# Machine-learning estimates for materials that may not exist (not first-principles results)

Compound & Space group & Case & Theory & Remark & Result \\
\hline
DyErPt6S8 & Cmmm & - & ML-HSE & 4f levels left out & estimated bandgap energy 1.0 eV \\
tetragonal LaBiCu₂O₂Se₂ & P4mm, #99 & gadolinium-on-lanthanum substitution, in the growth regime where the defect forms most readily & ML-r2SCAN with HSE06 band edges & further charges may be stable & formation energy (EF = Eg/2) -0.1 eV \\